Estimates for ideal, clean interfaces

| Formula | Theory | Remark | Ideal work of separation (W_sep) [J m⁻²] |
|---|---|---|---|
| film of YbPd(110) (Pm-3m) on InSe(0001) (R3m) | ML-estimated r2SCAN+rVV10 | this method failed a lab check: work of separation | 1.12 |
| film of MgCu2(110) (Fd-3m) on Ba3MgNb2O9(11-20) (P-3m1) | ML-estimated r2SCAN+rVV10 | this method failed a lab check: work of separation | 1.26 |
| film of Ni3Se2(10-11) (R32) on TiAl3(001) (I4/mmm) | ML-estimated r2SCAN+rVV10 | - | 2.57 |
| P-62m Pd2Ge(10-10) on Fddd Sc2Te3(001) | ML-estimated r2SCAN+rVV10 | this method failed a lab check: work of separation | 1.21 |
| film of NbRuSb(100) (F-43m) on Zn2SnO4(001) (Imma) [spinel (100)] | ML-estimated r2SCAN+rVV10 | - | 1.87 |
| film of TaS2(0001) (P63/mmc) on RbF(100) (Fm-3m) | ML-estimated r2SCAN+rVV10 | this method failed a lab check: work of separation | 0.29 |
| R-3m LiPb(10-11) on F-43m GaP(100) | ML-estimated r2SCAN+rVV10 | this method failed a lab check: work of separation | 1.43 |
| film of Pt3Si(11-1) (C2/m) on SiGe(110) (F-43m) | ML-estimated r2SCAN+rVV10 | this method failed a lab check: work of separation | 2.94 |
| film of TiAl3(112) (I4/mmm) on Zr(10-10) (P63/mmc) | ML-estimated r2SCAN+rVV10 | - | 3.35 |
| film of ZnCl2(010) (Pna21) on Bi2O2Se(101) (I4/mmm) | ML-estimated r2SCAN+rVV10 | - | 0.56 |
| film of CoSn2(100) (I4/mcm) on TbMg(110) (Pm-3m) | ML-estimated r2SCAN+rVV10 | - | 1.96 |
| film of TiIr3(110) (Pm-3m) on TbZn(110) (Pm-3m) | ML-estimated r2SCAN+rVV10 | - | 4.28 |
| P4/mmm TaRu(110) on P4/nmm TaMoN(001) | ML-estimated r2SCAN+rVV10 | - | 2.72 |
| Pm-3m LaCd(110) on P21/c Pt5Se4(001) | ML-estimated r2SCAN+rVV10 | - | 2.36 |
| film of Co(0001) (P63/mmc) on Al(111) (Fm-3m) | ML-estimated r2SCAN+rVV10 | - | 3.63 |
| film of MgB2(10-11) (P6/mmm) on TlBiTe2(10-14) (R-3m) | ML-estimated r2SCAN+rVV10 | this method failed a lab check: work of separation | 1.2 |